Al0.875Ga0.125As0.875P0.125/GaAs0.5625P0.4375 on GaAs(001) by ML-HSE06 with spin–orbit coupling (remark: this method failed a lab check) -> conduction band offset of GaAs0.5625P0.4375 with respect to Al0.875Ga0.125As0.875P0.125 0.15 eV
tetragonal YPd (001) surface [P4/mmm] by ML-r2SCAN -> γ_surf 1.38 J/m2
tetragonal VSi3 [I4/mmm], Si–V antisite pair, charge: 0 by ML-r2SCAN -> energy cost of swapping two nearby atoms 3.60 eV
NaMo2O5 [P-1] by ML-r2SCAN -> bulk modulus B_0 109 GPa
monoclinic NpK2GeTe4 [P2/m] by ML-r2SCAN+rVV10 -> bulk modulus B_0 30.0 GPa
Cu3Nb2N3S [P1] by ML-r2SCAN -> bulk modulus B_0 164 GPa
non-crystalline 60.4Ta2O5-19.8La2O3-19.8HfO2 (mol%) by ML-r2SCAN (remark: a learned potential made the glass) -> ε(0) 19.7
HfPt7 [I4/mmm] by ML-PBEsol -> modulus of rigidity (G) 87 GPa